Machine-learning estimates, not calculations

Compound & Method & Remark & Ideal work of separation [J m-2] \\
\hline
Sc (0001) coating on CaF$_2$ (110) (fluorite type) & ML-estimated r2SCAN+rVV10 & this method failed a lab check: a work of adhesion's change between two substrates & 1.02 \\
Im-3m Li(100) on Pm-3m Ca3BiN(100) & ML-estimated r2SCAN+rVV10 & this method failed a lab check: work of separation & 1.12 \\
hexagonal K$_3$P (0001)/trigonal PtS$_2$ (0001) & ML-estimated r2SCAN+rVV10 & - & 0.64 \\
orthorhombic CrB (010)/antiperovskite Ti$_3$AlN (100) & ML-estimated r2SCAN+rVV10 & - & 6.33 \\
cubic CoSi$_2$ (110)/orthorhombic AlInN$_2$ (100) [wurtzite (11-20)] & ML-estimated r2SCAN+rVV10 & this method failed a lab check: work of separation & 2.29 \\
Ti (0001) coating on OsO$_2$ (110) (rutile type) & ML-estimated r2SCAN+rVV10 & this method has passed no lab check, and failed one on pairs that react & 6.44 \\
rhombohedral NiS (02-21)/tetragonal HgCdTe$_2$ (100) [zincblende (110)] & ML-estimated r2SCAN+rVV10 & this method failed a lab check: work of separation & 0.51 \\
Pnma Ni3B(011) on P63/mmc Ru(10-11) & ML-estimated r2SCAN+rVV10 & - & 4.77 \\